# Surrogate-model predictions for materials that may not exist (not calculations)

[ML-r2SCAN+rVV10 with HSE06 band edges] I222 Ag2BaSnSe4(001) on R-3 MgPSe3(0001): valence band offset of Ag2BaSnSe4 with respect to MgPSe3 = 1.8 eV
[ML-r2SCAN+rVV10] monoclinic CaSn2Br6 (C2/m): compression modulus = 15 GPa